Machine-learning estimates for known or invented materials (not calculations):

With ML-r2SCAN+U+rVV10, we obtain for the (100) surface of AgZrS3 in P21/c an ionization energy of 5.61 eV. With ML-r2SCAN+rVV10 with HSE06 band edges, we obtain for the Pnma LaYO3(001)/R-3m SrCN2(01-12) heterojunction a VBO (LaYO3 relative to SrCN2) of -0.51 eV. Calculations on MnIn2O4 in Fd-3m with ML-r2SCAN+U yield an estimated bandgap energy of 1.39 eV. Calculations on Zn3Ga4Al3Ge3N13 in P6_3 with ML-r2SCANh yield an estimated bandgap energy of 3.35 eV.